Estimates, from a fitted model

For each compound: ML-estimated a lattice parameter [nm]; ML-estimated formation enthalpy per atom [eV/atom]
Cr₀.₆Pt₀.₄Te₂ (space group P-3m1) = 0.406, -0.29
EuIn3 (space group P63/mmc) = 0.477, -0.48
Pd₂BaCs (space group R-3m) = 0.590, -0.38
Eu₂Rb₃Br₉ (space group R-3c) = 0.93, -2.0
TlHf₃N₂ (space group P6₃/mmc) = 0.333, -1.3
SnVS₂ (space group P6₃/mmc) = 0.334, -0.8
YbRh₀.₇₇Ni₁.₂₃Si₂ (space group I4/mmm) = 0.398, -0.9
CoMg₅Dy (space group P4/mmm) = 0.67, -0.09
Ti2Ir0.79Si0.21C (space group P63/mmc) = 0.355, -0.9
Ag₉KTe₅ (space group R-3c) = 1.14, -0.23
SiCd₂ (space group Pa-3) = 0.66, 0.04
Au₅Gd₃ (space group P-62m) = 0.64, -0.8
ReBrF₆ (space group R-3) = 0.69, -1.8
I₂H₈SbF₆ (space group I4₁/amd) = 0.89, -1.2
Cs₃Sb₂Br₆.₀₈I₂.₉₂ (space group P-3m1) = 0.76, -1.2
Co₂CsAs₂ (space group I4/mmm) = 0.391, -0.41
CrNiBa₂O₆ (space group I4/m) = 0.67, -2.3
WRb₂Cl₄O₂ (space group I4/mmm) = 0.85, -1.9
FeCuMg (space group P6₃/mmc) = 0.504, -0.02
Ca₀.₂Sr₀.₈Co₁.₉₂As₂ (space group I4/mmm) = 0.397, -0.63
MgAgLaAs₂ (space group P-3m1) = 0.442, -0.9
GdAl0.67Si1.33 (space group I41/amd) = 0.511, -0.68
Cs₃In₁.₇Bi₀.₃Br₉ (space group P-3m1) = 1.01, -1.5
LiNb₀.₄Ta₀.₆O₃ (space group R3c) = 0.518, -2.9